sodium chromium sulfide (Na₂CrS₄) (I4̄2m) by ML-r2SCAN+rVV10 => ΔE to next CB 0.27 eV
Zn₂SiGa₂O₇ (P4̄2₁m) by ML-r²SCAN => ΔE to next CB 2.72 eV
Cs₂Mn₂GeS₄ (P2/c) by ML-r²SCAN => ΔE to next CB 0.07 eV
CuAl2O4 (Fd-3m) by ML-r²SCAN => ΔE to next CB 0.05 eV
KNdO2 (R-3m) by ML-r²SCAN => ΔE to next CB 2.35 eV
MgP₂O₆ (magnesium metaphosphate) (P2₁/c) by ML-r²SCAN => ΔE to next CB 1.09 eV
thallium potassium lead chloride (TlKPb₂Cl₆) (R3) by ML-r2SCAN+rVV10 => ΔE to next CB 0.06 eV
C₁₅H₁₃BrCl₂F₂O₃ (P1̄) by ML-r2SCAN+rVV10 => ΔE to next CB 0.06 eV
C26H26Cl2O2P2 (P-1) by ML-r2SCAN+rVV10 => ΔE to next CB 0.09 eV
strontium hafnium oxide (SrHf₂O₅) (P2₁) by ML-r²SCAN => ΔE to next CB 0.20 eV
Tl2ThI2Cl4 (I4/mmm) by ML-r2SCAN+rVV10 => ΔE to next CB 0.06 eV
Ge₈H₂₀Br₂N₂ (P2₁/c) by ML-r2SCAN+rVV10 => ΔE to next CB 0.03 eV
KRb₃Te₄Mo₂O₂₀ (P1̄) by ML-r²SCAN => ΔE to next CB 0.10 eV
calcium lanthanum niobium oxide (Ca₂LaNbO₆) (P1̄) by ML-r²SCAN => ΔE to next CB 0.11 eV
lithium palladium selenide (Li₂PdSe₈) (I4₁/acd) by ML-r2SCAN+rVV10 => ΔE to next CB 0.07 eV
KPoO₂Br (P2₁/m) by ML-r²SCAN => ΔE to next CB 0.31 eV
Li₄CrAsAuO₉ (P1̄) by ML-r2SCAN+rVV10 => ΔE to next CB 0.23 eV
BaSrMgTeO₆ (P4/nmm) by ML-r²SCAN => ΔE to next CB 1.26 eV
barium dysprosium selenide (BaDy₂Se₄) (Pnma) by ML-r2SCAN+rVV10 => ΔE to next CB 0.28 eV
K₃Tl₃Hg₃B₄S₁₂ (Pm) by ML-r2SCAN+rVV10 => ΔE to next CB 0.22 eV
Rb₂(N₃)I (P4/mbm) by ML-r2SCAN+rVV10 => ΔE to next CB 0.13 eV
Li3Cs2I5 (C2/m) by ML-r2SCAN+rVV10 => ΔE to next CB 0.44 eV
C5H8BF3I2 (P21/m) by ML-r2SCAN+rVV10 => ΔE to next CB 0.01 eV
niobium cobalt oxide (NbCoO₄) (Pnna) by ML-r²SCAN => ΔE to next CB 0.01 eV
Ag₅Br₂F₃ (C2/m) by ML-r²SCAN => ΔE to next CB 2.87 eV
C8H18Cl8O4S2 (P21/c) by ML-r2SCAN+rVV10 => ΔE to next CB 0.00 eV
C2H6KN4O4V (Fdd2) by ML-r2SCAN+rVV10 => ΔE to next CB 0.00 eV
Cs₂SnBr₂Cl₂ (I4/mmm) by ML-r2SCAN+rVV10 => ΔE to next CB 0.00 eV
CsMoHAs₂O₉ (P2₁/c) by ML-r²SCAN => ΔE to next CB 0.00 eV
Na2K2HgBi2 (R-3m) by ML-r2SCAN+rVV10 => ΔE to next CB 1.70 eV
zinc gold fluoride (ZnAu₂F₈) (I4̄) by ML-r²SCAN => ΔE to next CB 0.24 eV
Ca5In2Se2N4 (P-421m) by ML-r2SCAN+rVV10 => ΔE to next CB 0.65 eV